* tetragonal Co2 Zn3 [I4/mmm]: ML-r²SCAN shear modulus 58 GPa
* VNbW2S8 [Pmm2]: ML-r2SCAN+D4 predicted band gap 0.00 eV
* amorphous Si49Y26Al25 oxynitride with 73% N: ML-r2SCAN+rVV10 (remark: a learned potential made the glass) density 3.72 g/cm³
* Cd(0001)/Li3PO4(010) (lithiophosphate structure) interface: ML-r2SCAN+rVV10 with HSE06 band edges electron barrier 4.28 eV
* monoclinic F5 Sb1 V1 (130) surface [C2/c], from the bulk band edges: ML-HSE ionization energy 5.07 eV
* hexagonal Sn1 Zn1 Zr6 (0001) surface [P-6m2]: ML-r²SCAN work function 4.07 eV
* P6222 NbSi2(0001) on Pnma Na2S5(001): ML-r2SCAN+rVV10 (remark: this method failed a lab check) work of separation 2.06 J/m²
* KErS2(0001) [R-3m] deposited on ZnO(0001)A [P6_3mc] [4H polytype]: ML-r2SCAN+rVV10 (remark: this method failed a lab check) work of separation 0.81 J/m²